Surrogate-model predictions

{"compound": "alpha-quartz silica", "space_group": "P3₂21, no. 154", "system": "complex of a substitutional potassium impurity at the silicon site and a substitutional phosphorus impurity at the silicon site", "method": "ML-HSE", "remark": "shallow levels aren't counted", "transition level above valence band (+1/0) [eV]": 1.24}
{"compound": "gallium nitride", "system": "complex of a substitutional phosphorus impurity at the nitrogen site and a substitutional rhenium impurity at the gallium site", "method": "ML-predicted HSE", "remark": "shallow levels aren't counted", "transition level above valence band (+2/+1) [eV]": 1.59}
{"compound": "diamond-cubic Ge", "space_group": "Fd-3m", "system": "Pd on Ge's site next to interstitial Li", "method": "ML-estimated HSE", "remark": "shallow levels aren't counted", "transition level above valence band (0/-1) [eV]": 0.4}
{"compound": "alpha-alumina", "system": "complex of a substitutional gallium impurity at the aluminum site and a substitutional scandium impurity at the aluminum site", "method": "ML-predicted HSE", "remark": "shallow levels aren't counted", "transition level above valence band (0/-2) [eV]": 7.22}